Machine-learning estimates (not first-principles results)

We ran ML-r²SCAN on Ba3Hf2Au4 in C2/m and found that its bulk modulus is 44.2 GPa.
We ran ML-r²SCAN+U on monoclinic Cs₂AlH₄F₁₀ in P2₁/c, No. 14 and found that its bulk modulus is 15.5 GPa.
When orthorhombic Tb₂Tl in Pmmn, No. 59 is calculated with ML-r²SCAN, the bulk modulus is 57 GPa.
When hexagonal YCd₂ in P6/mmm, No. 191 is calculated with ML-r²SCAN, the bulk modulus is 62 GPa.